To the reader: each result here is what a machine-learned model estimates the named functional would give, not a calculation or measurement. Some random noise has been added.

[ML-estimated r2SCAN meta-GGA] The interface segregation energy (lowest-energy interface site minus semiconductor bulk site) for Bi on the Ge sublattice sitting between the W film and the Ge(111) surface (remark: an idealized interface) is about -1.30 eV.
We consider the N-on-Si substitution located at the Si(111)/K boundary (remark: an idealized interface), for which the ML-estimated r2SCAN meta-GGA segregation energy is -2.33 eV.
The short answer is that the ML-estimated r2SCAN+rVV10 work of separation (relaxed, with the impurity staying on whichever surface gives the lower energy) for Hf(0001) on HfO$_2$(111) (baddeleyite structure) with 7.5 O atoms per square nanometre between them (remark: this method failed a lab check: a work of adhesion's change between two substrates) is 2.0 J/m^2.
ML-estimated r2SCAN meta-GGA segregation energy (best interface site versus semiconductor bulk, negative values favour pile-up) for a substitutional As atom where Ca meets Si(100) (remark: an idealized interface): -1.8 eV.
